Output of a DFT surrogate (not first-principles results).

We ran ML-r²SCAN shifted to the HSE06 gap on YAu3Te3 (space group R-3, rhombohedral) and found that its refractive index at 589 nm (E ⊥ c) is 4.02.